Estimates for ideal, clean interfaces

Within ML-predicted r²SCAN+rVV10, hexagonal C(0001) on top of SrCaSn(001) (remark: this method failed a lab check: work of separation) is found to have a work of separation of 0.57 J/m².

Within ML-predicted r²SCAN+rVV10, WTe₂(001) on top of NaO(0001) (remark: this method failed a lab check: work of separation) is found to have a work of separation of 0.38 J/m².